ML estimates for materials that may not exist.

- triclinic CaMg8Hg3S12 (space group P1), temperature: 300 K: ML-r²SCAN+rVV10 median speed of heat-carrying phonons 1.87 km s⁻¹